(02-21)-oriented Au5FeSc2B2 surface (R-3m) by ML-RPBE => RPBE adsorption energy of H -0.28 eV
(011)-oriented Sc5Se7 surface (P-1) by ML-RPBE => RPBE adsorption energy of C 3.95 eV
Ni3S4 (Fd-3m), (110) surface by an ML model of the study of adsorption in HSE06 (starting from r2SCAN+rVV10's structures) => energy of adsorption of CO from the Heyd–Scuseria–Ernzerhof (HSE06) functional -0.92 eV
(010)-oriented ordered Zr0.5Ti0.5Si surface (Pmc2_1) by ML-DFT-r2SCAN => r²SCAN adsorption energy of H -0.28 eV
(010)-oriented Hg4SiS6 surface (Cc) by ML-RPBE => RPBE adsorption energy of S 0.70 eV
(31-1)-oriented Mo2Ti2N3 surface (C2/m) by ML-RPBE => RPBE adsorption energy of S -1.90 eV
(0001)-oriented Cu5Co2 surface (P6_3/mmc) by ML-RPBE => RPBE adsorption energy of H -0.17 eV
Sr2Hf6In3Co2 (P3m1), (01-13) surface by an ML model of the study of adsorption in HSE06 (starting from r2SCAN's structures) => DFT-HSE06 adsorption energy of atomic oxygen -3.12 eV
(010)-oriented ordered Sc7TiGe4As0.5P3.5 surface (Cmcm) by an ML model of the study of adsorption in HSE06 (starting from r2SCAN's structures) => DFT-HSE06 adsorption energy of atomic oxygen -0.22 eV
Y4Sb3S (R-3m), (10-11) surface by ML-DFT-r2SCAN => r²SCAN adsorption energy of H -0.50 eV
Li3Sc2Rh9Se18O (P-4m2), (113) surface by ML-DFT-r2SCAN => r²SCAN adsorption energy of Cl -1.20 eV
Ti2Co3Sn (P-3m1), (11-20) surface by ML-RPBE => RPBE adsorption energy of H -0.77 eV